{"compound": "Sc3TiO6 (scandium titanium oxide)", "space_group": "P2_1/m, No. 11", "method": "ML-r2SCAN", "remark": "without LO-TO splitting", "highest phonon wavenumber at q = 0 (without LO–TO splitting) [cm-1]": 678}
{"compound": "SiSe", "space_group": "C2, No. 5", "method": "ML-r²SCAN+rVV10", "remark": "without LO-TO splitting", "highest phonon wavenumber at q = 0 (without LO–TO splitting) [cm-1]": 523}